Estimates from a network trained on simulations for real and hypothetical materials:

With ML-DFT-r2SCAN, we obtain for BaAg₂SiS₄ [#23] (remark: without LO-TO splitting) a highest zone-center phonon frequency of 503 cm-1.
With ML-r2SCAN+rVV10, we obtain for Sb₂O₅ (antimony pentoxide) [#12] (remark: without LO-TO splitting) a highest zone-center phonon frequency of 871 cm-1.
Calculations on Na2Cu(CO3)2 [Fdd2] with ML-DFT-r2SCAN (remark: without LO-TO splitting) yield a highest zone-center phonon frequency of 1534 cm-1.
Calculations on MoO(SeO₃)·H₂O [#2] with ML-r2SCAN+U+rVV10 (remark: without LO-TO splitting) yield a highest zone-center phonon frequency of 3557 cm-1.